Estimates from a network trained on simulations for materials that may not exist (not simulated directly).

Crystal; Method; Remark; Result
In0.6875Al0.3125As/In0.0625Al0.9375As0.6875P0.3125 heterojunction, strained to GaP0.75Sb0.25 (001); ML-HSE06 + SOC; this method failed a lab check; barrier height for holes going from In0.6875Al0.3125As to In0.0625Al0.9375As0.6875P0.3125 0.74 eV
melt-quenched amorphous aluminum tungsten hafnium niobium oxide (W/(Al+W+Hf+Nb) = 0.27, Hf/(Al+W+Hf+Nb) = 0.24, Nb/(Al+W+Hf+Nb) = 0.2); ML-r2SCAN+rVV10; a learned potential made the glass; Young's modulus 73 GPa
tetragonal BaSrTi2O6(110) [perovskite (100)]/stannite Cu2CdSnTe4(001) interface; ML-r2SCAN+rVV10 with HSE06 band edges; -; barrier height for holes going from BaSrTi2O6 to Cu2CdSnTe4 -2.26 eV
amorphous Si55Al21S14Zn10 oxide; ML-r2SCAN+rVV10; a learned potential made the glass; Young's modulus 65 GPa